Surrogate-model predictions for possibly hypothetical materials (not first-principles results)

We ran ML-r2SCAN meta-GGA on a SbSr gate electrode on amorphous zirconia (remark: a learned potential made the glass) and found that its work of adhesion Wad for rigid separation is 1.87 J m⁻².